# Neural-network predictions (not first-principles results)

ML-r2SCAN meta-GGA gives VAu2Pt (space group Amm2) a reflectance (550 nm) of 57 %.

ML-r2SCAN meta-GGA gives Sb3Co3Al2 (space group P63/mcm) a reflectance (550 nm) of 50 %.

ML-r2SCAN meta-GGA gives Nb8PdB2Ga4 (space group I-42m) a reflectance (550 nm) of 54 %.

ML-r2SCAN meta-GGA predicts that Y5Cd2In6Cu9 (space group R-3) has a reflectance (550 nm) of 55 %.

ML-r2SCAN meta-GGA gives AlLa2Zn (space group Fm-3m) a reflectance (550 nm) of 61 %.

ML-r2SCAN meta-GGA predicts that Ba5Au2Ag (space group I4/mcm) has a reflectance (550 nm) of 63 %.

ML-r2SCAN meta-GGA gives Ta8RhNi3 (space group P4/mmm) a reflectance (550 nm) of 57 %.

ML-r2SCAN meta-GGA predicts that Al4Au4Ga (space group P2/m) has a reflectance (550 nm) of 62 %.